Predictions of a model fitted to DFT for possibly hypothetical materials (not first-principles results):

Calculations on the interface between Cr₃Ge and diamond (110) with ML-r2SCAN with HSE06 band edges (remark: this method failed a lab check) yield an n-SBH of 4.12 eV. Calculations on GdSi2 on H-terminated diamond(110) with ML-r2SCAN with HSE06 band edges (remark: this method failed a lab check; 4f levels left out) yield an n-SBH of 4.28 eV.